Estimates for ideal, clean interfaces

Calculations on LaRh (010) covered by yttrium tetraboride (100) with surrogate r2SCAN+rVV10 yield a work of separation W_sep of 1.69 J/m2.
With surrogate r2SCAN+rVV10, we obtain for NaErS2 (0001) covered by monoclinic hafnium oxide (10-1) a work of separation W_sep of 0.69 J/m2.
With surrogate r2SCAN+rVV10, we obtain for body-centered cubic tungsten (110) covered by MnPd (001) a work of separation W_sep of 4.57 J/m2.
With surrogate r2SCAN+rVV10, we obtain for praseodymium dihydride (110) covered by PtCoO2 (0001) a work of separation W_sep of 4.16 J/m2.
Calculations on the titanium dioxide (101) (rutile type)–antimony (0001) interface with surrogate r2SCAN+rVV10 (remark: this method failed a lab check: a work of adhesion's change between two substrates) yield a work of separation W_sep of 0.3 J/m2.
With surrogate r2SCAN+rVV10, we obtain for Cmcm ZrGe2(010) on I-42m Cu2ZnGeS4(001) (remark: this method failed a lab check: work of separation) a work of separation W_sep of 1.63 J/m2.
Calculations on rubidium tetrachlorozincate (011) covered by calcium chromate (101) with surrogate r2SCAN+rVV10 yield a work of separation W_sep of 0.48 J/m2.
With surrogate r2SCAN+rVV10, we obtain for ScNiBi (110) covered by SmRh (111) (remark: this method failed a lab check: work of separation) a work of separation W_sep of 2.48 J/m2.